ML-r2SCAN meta-GGA predicts that rhombohedral NiMgO₃ (R3̄) has a mean linear CTE at room temperature of 7.0 ×10⁻⁶ K⁻¹. ML-r2SCAN meta-GGA gives a (001)-oriented orthorhombic SnCs₂F₄ surface (Pnma) a surface energy σ of 0.13 J/m². ML-r2SCAN+rVV10 gives amorphous Sb49As8Se25Te18 (remark: a learned potential made the glass) a volumetric mass density of 5.68 g/cm^3. ML-HSE06 hybrid DFT predicts that orthorhombic Bi₂Ba₉Te₆ (Cmcm) has a predicted bandgap energy of 1.14 eV. ML-r2SCAN meta-GGA predicts that orthorhombic TaZrMg (Cmme) has a predicted bandgap energy of 0.00 eV. ML-r2SCAN+rVV10 gives orthorhombic LiK₂CsCl₄ (Cmcm) an electron effective mass of 0.48 m0. ML-r2SCAN meta-GGA predicts that orthorhombic NiP₂TeO₉ (Pnma) (remark: without LO-TO splitting) has a highest optical phonon frequency at Γ of 1237 cm⁻¹. ML-r2SCAN with HSE06's shift predicts that non-crystalline Hf₀.₈₄Mg₀.₁Bi₀.₀₆O₁.₄₇₉N₀.₂₆₁ (remark: a learned potential made the glass; this method failed a lab check) has a predicted E_Tauc of 3.89 eV. ML-r2SCAN meta-GGA gives the (Ge_Np + Np_Ge) defect complex in tetragonal InNp₂Ge₂ (P4/mbm) (charge: 0) a formation energy of a close antisite pair of 3.02 eV. ML-HSE06 hybrid DFT predicts that non-crystalline 46.6SiO₂·22.7Y₂O₃·30.7MgO (remark: a learned potential made the glass) has a predicted band gap including tail states of 5.50 eV. ML-r2SCAN+rVV10 gives BaCuAgAs2 (I-4m2) a heat of formation of -0.55 eV/atom. ML-r2SCAN meta-GGA gives Mg2OsH6 (Fm-3m) an optical dielectric constant of 4.61. ML-r2SCAN meta-GGA gives a (101)-oriented tetragonal Al₂BeSiAs₄ surface (I4̄) a surface energy σ of 1.06 J/m². ML-DD-RSH-CAM predicts that Sn at the In position in tetragonal GaInAg₂Te₄ (I4̄) (remark: further charges may be stable) has an acceptor ionization energy (0/1−) of 1.28 eV. ML-r2SCAN meta-GGA predicts that the (Ba_Ge + Ge_Ba) defect complex in tetragonal BaGeN₂ (I4̄2d) (charge: 0) has a formation energy of a close antisite pair of 7.11 eV. ML-r2SCAN+U predicts that Ca2AlTiO5 (Cc) has a rigidity modulus of 66 GPa. ML-HSE06 hybrid DFT predicts that tetragonal TaCu₂LaBa₂O₈ (P4/mmm) has an optical dielectric constant of 4.79. ML-r2SCAN meta-GGA predicts that tetragonal Al₆Rh₅ (I4/mmm) has a bulk modulus of 195 GPa. ML-r2SCAN meta-GGA predicts that rhombohedral BeAg₂F₄ (R3̄) has an ε(0) of 7.7. ML-RPBE predicts that the (10-10) surface of BeB2 (P63/mmc) has a RPBE adsorption energy of N of -0.40 eV. ML-HSE06 hybrid DFT predicts that monoclinic LaK₂As₇ (P2₁/c) has a predicted bandgap energy of 1.61 eV. ML-r2SCAN meta-GGA gives NaZr2O4 (Pmmn) a predicted bandgap energy of 0.00 eV. ML-r2SCAN with HSE06 band edges gives Si on Ga's site in GaP (P63mc) (in the growth that favours it most) (remark: further charges may be stable) a formation energy ΔE_f with the Fermi level at the center of the bandgap of 0.34 eV. ML-r2SCAN meta-GGA gives a (010)-oriented orthorhombic Dy₄SrMnO₈ surface (Pmc2₁) (remark: 4f levels left out) an ionisation energy of 4.05 eV.